Calculated results with some random noise added

| crystal | case | functional | remark | ε(+6/+4) measured down from the conduction band edge [eV] |
|---|---|---|---|---|
| monoclinic HfO2 | S on O's site next to Ti on Hf's site | approximate HSE06 | S_O–Ti_Hf(+6) may not be converged; the host may rearrange around S_O–Ti_Hf(+6) | 5.18 |